Estimated by a model fitted to DFT

At the ML-HSE06 level, a complex of gallium replacing a zinc atom and manganese in place of one gallium atom in InGaZnO4 [P2/m] (an ordered alloy) (remark: shallow levels aren't counted) shows a E(+2/+1) − E_VBM of 0.73 eV.

At the ML-HSE06 level, the Be_Hf-V_Zr pair in Hf0.5Zr0.5O2 in hafnia's polar orthorhombic form, with Hf and Zr in alternate (001) planes (remark: shallow levels aren't counted) shows a -2/-3 level relative to the VBM of 2 eV.

At the ML-predicted HSE06 level, Al on Si's site next to Ge on Si's site in hafnon, HfSiO4 (remark: shallow levels aren't counted) shows a -1/-3 charge-state transition energy above the VBM of 6.16 eV.

At the ML-estimated HSE06 level, the Cu_Ga-Y_Ga pair in wurtzite GaN (remark: shallow levels aren't counted) shows a (0/-1) level measured from the valence band maximum of 0.71 eV.

At the ML-estimated HSE06 level, the O-on-Zn substitution and B occupying one Zn site on neighbouring sites in wurtzite ZnO [P63mc] (remark: shallow levels aren't counted) shows a transition level for +2/+1 relative to the VBM of 0.91 eV.

At the ML-predicted HSE06 level, Hf on the Si site paired with the Si vacancy in β-Si3N4 (remark: shallow levels aren't counted) shows a ε(-3/-4) above the valence band maximum of 3.27 eV.

According to estimated HSE06, a single Li interstitial directly beside a single N interstitial in bixbyite Y2O3 (remark: shallow levels aren't counted) has a ε(+4/+3) − E_V of 0.42 eV.

At the ML-HSE06 level, Ta at a site normally held by Al with a single F atom replacing O as its nearest neighbour in theta-Al2O3 [C2/m] (remark: shallow levels aren't counted) shows a ε(0/-1) − E_V of 5.42 eV.

At the ML-predicted HSE06 level, interstitial Ni next to interstitial O in β-Ga2O3 (remark: shallow levels aren't counted) shows a transition level above valence band (+2/0) of 2.21 eV.

According to ML-HSE06, an interstitial Na atom next to an empty S lattice site in 2H-MoS2 [P63/mmc] (remark: shallow levels aren't counted) has a transition level above valence band (0/-1) of 0.93 eV.

At the ML-estimated HSE06 level, the Si_O-Zr_Si pair in α-quartz SiO2 (remark: shallow levels aren't counted) shows a thermodynamic +5/+4 level above the valence band of 0.18 eV.

At the ML-HSE06 level, the Ag_Si-Ti_Si pair in 4H-SiC [P63mc] (remark: shallow levels aren't counted) shows a transition level above valence band (-2/-3) of 2.37 eV.

At the ML-estimated HSE06 level, the Zn_In-Cl_i complex in zinc-blende InP [F-43m] (remark: shallow levels aren't counted) shows a transition level above valence band (0/-2) of 1.27 eV.

At the ML-estimated HSE06 level, an Al_N substitution paired with Lu replacing an Al atom in wurtzite AlN [P63mc] (remark: shallow levels aren't counted) shows a transition level above valence band (+1/0) of 3.32 eV.

According to ML-HSE06, sulfur on the oxygen site beside substitutional silver on the magnesium sublattice in MgO [Fm-3m] (remark: shallow levels aren't counted) has a E(0/-1) − E_VBM of 2.47 eV.

According to ML-estimated HSE06, a Br_C substitution next to a Co interstitial in diamond (remark: shallow levels aren't counted) has a E(+1/0) − E_VBM of 2.55 eV.

According to ML-predicted HSE06, a nearest-neighbor pair of a missing Hf atom and substitutional Ba on the Hf sublattice in monoclinic HfO2 (remark: shallow levels aren't counted) has a 0/-2 charge-state transition energy above the VBM of 1.79 eV.

At the ML-estimated HSE06 level, a complex of substitutional Zn on the B site and O occupying one N site at nearest-neighbour separation in cubic BN (remark: shallow levels aren't counted) shows a +1/0 thermodynamic level (from VBM) of 0.12 eV.

At the ML-HSE06 level, a complex of an As_W substitution and magnesium on the tungsten site in bulk 2H-WS2 (remark: shallow levels aren't counted) shows an energy of the -2/-3 transition above the valence band top of 1.13 eV.

According to estimated HSE06, the nearest-neighbour pair of an extra H atom between lattice sites and one Na atom in an interstitial position in diamond cubic Si [Fd-3m] (remark: shallow levels aren't counted) has a transition level above valence band (+2/0) of 0.14 eV.

At the ML-predicted HSE06 level, W on the Si site paired with a vacant N site in Si2N2O [Cmc21] (remark: shallow levels aren't counted) shows a transition level above valence band (0/-1) of 4.11 eV.

At the ML-HSE06 level, the first-neighbour pair formed by S at a site normally held by O and Cd at a site normally held by In in bixbyite In2O3 [Ia-3] (remark: shallow levels aren't counted) shows a transition level above valence band (+1/-1) of 2.02 eV.

At the ML-predicted HSE06 level, the In_Sn-Ni_Sn pair in rutile SnO2 (remark: shallow levels aren't counted) shows a E(-2/-3) − E_VBM of 2.35 eV.

At the ML-predicted HSE06 level, Y occupying one Ce site immediately neighbouring Cu at an interstitial site in fluorite CeO2 (remark: shallow levels aren't counted) shows a (0/-2) level measured from the valence band maximum of 3.48 eV.

According to ML-predicted HSE06, a single Li interstitial paired with an interstitial O atom at nearest-neighbour distance in ZrSiO4 [I41/amd] (remark: shallow levels aren't counted) has a thermodynamic charge transition level (+1/-1) from the valence band of 2.65 eV.

At the ML-predicted HSE06 level, substitutional Li on the Al site next to one Si atom in place of a host Al atom in zinc-blende AlAs (remark: shallow levels aren't counted) shows a ε(+1/0) − E_V of 0.06 eV.

At the ML-predicted HSE06 level, the N_i defect and an interstitial O atom on neighbouring sites in germanium (remark: shallow levels aren't counted) shows a +1/0 charge-state transition energy above the VBM of 0.61 eV.